Estimated by a model fitted to DFT

TiAl (101)/corundum-type Ga₂O₃ (0001) by ML-r2SCAN+rVV10 (remark: this method failed a lab check: a work of adhesion's change between two substrates) → interfacial cleavage energy 2.04 J/m^2
IrGe (011) on a Ti₂InN (0001) substrate by ML-r2SCAN+rVV10 → work of separation (WoS) 4.39 J/m^2